Surrogate-model predictions for possibly hypothetical materials

glassy B$_{0.67}$Al$_{0.33}$O$_{0.88}$N$_{0.41}$
functional: ML-DFT-r2SCAN
remark: a learned potential made the glass
static dielectric constant: 5.81

Na$_3$Cr$_3$GeO$_8$ in R$\bar{3}$m
functional: ML-r2SCAN+U and HSE06
static permittivity: 8.6

amorphous B56Hf33Ti11 oxide
functional: ML-r2SCAN+rVV10
remark: a learned potential made the glass
formation energy: -3.05 eV/atom

Mg$_5$GeSn in Amm2
functional: ML-DFT-r2SCAN
shear modulus: 22.5 GPa

CuAlBrCl$_3$ in P1
functional: ML-r2SCAN+rVV10
mean electron mass: 0.42 electron masses

a-SiO$_2$/a-HfO$_2$ (oxide layer: 50% Ta + 50% Tl, 3.6×10¹⁴ cations/cm²)
functional: ML-DFT-r2SCAN
remark: a learned potential made the glass; this method failed a lab check; the HfO2 is largely crystalline
threshold shift: -0.667 V

CsCd$_4$P$_3$ in P4/mmm, (001) slab
functional: ML-r2SCAN+rVV10
surface energy: 0.38 J/m²

Ba$_4$Ge$_3$S$_{10}$ in I4/mmm, (112) slab, from the bulk band edges
functional: ML-r2SCAN+rVV10
ionization potential: 5.24 eV

BaLaInS$_4$ in P2$_1$/m
functional: ML-r2SCAN+rVV10
bulk modulus: 45.6 GPa

InGaAs (In content 93.75%)–Al$_{0.6875}$Ga$_{0.3125}$As$_{0.5625}$Sb$_{0.4375}$ heterointerface, (001) orientation, at the in-plane lattice constant of CdS$_{0.6875}$Se$_{0.3125}$
functional: ML-HSE06 + spin-orbit coupling
remark: this method failed a lab check
electron barrier from the first layer into the second: 1.17 eV

BaLu$_2$O$_4$ in Pnma, (100) slab
functional: an ML model of the study of adsorption in HSE06 (starting from r2SCAN's structures)
adsorption energy of CO by HSE06: -0.63 eV

YAuS2 in P3m1
functional: ML-DFT-HSE06
predicted band gap: 2.31 eV